Estimates for ideal, clean interfaces

Crystal, Theory, Work of separation W_sep [J/m²]
cubic NdSe(100) deposited on tetragonal Ta₄N₅(001), estimated r²SCAN+rVV10, 1.7